Task: estimate the ML-r2SCAN+rVV10 result for amorphous Ta74La26 oxide (remark: a learned potential made the glass).
Answer: density 7.42 g/cm³

Q: What does ML-r2SCAN give for Ag5AsS5 (C2/m)?
A: The plasma frequency is 3.40 eV.

Task: estimate the ML-r2SCAN+rVV10 result for vanadium (110) on a niobium monoboride (111) substrate (remark: this method failed a lab check).
Answer: work of separation 5.07 J/m²

Q: What does ML-r2SCAN+rVV10 give for ruthenium (0001) on an osmium dioxide (101) substrate (remark: this method failed a lab check)?
A: The work of separation is 3.08 J/m².

Task: estimate the ML-HSE06 with spin–orbit coupling result for InGaAs (50% In)/AlPSb (81.25% Sb), coherently strained to (001)-oriented AlAs$_{0.55}$Sb$_{0.45}$ (remark: this method failed a lab check).
Answer: electron barrier from the first layer into the second 0.82 eV

Task: estimate the ML-r2SCAN result for Ba$_{2}$BrCa$_{2}$F$_{7}$ (10-2) (P2$_{1}$/m).
Answer: surface energy 0.42 J/m2

Q: What does ML-r2SCAN+U give for BCoF$_{5}$ (001) (C2/c) (from the bulk band edges)?
A: The ionization energy is 8.04 eV.

Task: estimate the ML-HSE06 result for the (001) surface of CaI2 (C2/m) (from the bulk band edges).
Answer: ionization energy 7.14 eV

Q: What does ML-HSE06 give for the (11-26) surface of NiHgO2 (R-3m) (from the bulk band edges)?
A: The ionization energy is 6.18 eV.

Q: What does ML-r2SCAN give for GePtRh$_{2}$ (R-3m)?
A: The shear modulus is 78 GPa.

Task: estimate the ML-r2SCAN result for Ti2Sn3S10 (P42/mnm).
Answer: estimated band gap 0.58 eV

Q: What does ML-r2SCAN+rVV10 with HSE06 band edges give for an aluminum diboride (10-11) [P6/mmm] contact on sodium chloride (100) [Fm-3m], fit 2 (remark: this method failed a lab check)?
A: The electron barrier is 2.93 eV.

Q: What does ML-r2SCAN+rVV10 give for a neutral V$_{Tl}$ center in I$_{4}$LiTl (P2$_{1}$/c) (thallium chemical potential at its upper limit)?
A: The defect formation energy is 2.29 eV.

Q: What does ML-RPBE give for Fe$_{8}$Mn (110) (I4/mmm)?
A: The adsorption energy of O by RPBE is -0.96 eV.

Q: What does ML-r2SCAN, quasi-harmonic to first order give for CoFe$_{2}$Si (P4/nmm)?
A: The mean linear thermal expansion at 300 K by r2SCAN is 10.2 10⁻⁶/K.

Task: estimate the ML-r2SCAN result for IrRu$_{2}$Sn (P1).
Answer: bulk modulus 247 GPa

Q: What does ML-r2SCAN+rVV10 give for a two-layer LaBr$_{2}$ slab (remark: this method failed a lab check)?
A: The work of separation is 0.201 J/m².

Task: estimate the ML-r2SCAN+rVV10 result for BaFeGe (P4/nmm).
Answer: bulk modulus 32.2 GPa

Task: estimate the ML-r2SCAN+U result for AsCaO$_{6}$Si$_{2}$ (C2/c).
Answer: bulk modulus 85 GPa

Q: What does ML-r2SCAN with HSE06 band edges give for a RhGa contact to gallium arsenide (001) (remark: this method failed a lab check)?
A: The electron barrier is 0.69 eV.

Task: estimate the ML-r2SCAN+U and PBEsol+U result for As$_{3}$Ca$_{6}$Fe$_{7}$O$_{27}$Ru$_{2}$ (C2/m).
Answer: static permittivity 17.5

Q: What does ML-r2SCAN+U give for As$_{3}$Fe$_{2}$O$_{12}$Sb$_{3}$ (P1) (remark: without LO-TO splitting)?
A: The top optical phonon is 806 cm-1.

Task: estimate the ML-r2SCAN result for In$_{3}$O$_{7}$P (Cmcm).
Answer: electronic permittivity by r2SCAN 4.17

Q: What does ML-r2SCAN+rVV10 give for F-43m ZnTe(110) on Pnma BeAl2O4(010) (remark: this method failed a lab check)?
A: The work of separation is 0.47 J/m².